ML estimates for materials that may not exist.

Ga3MnZrSc in P63mc by ML-DFT-r2SCAN → energy of the lowest non-ferromagnetic order relative to the ferromagnetic state -67 meV per magnetic atom
PbCaF4 in Pnma by ML-r²SCAN+rVV10 → average volume per atom 14.3 A^3/atom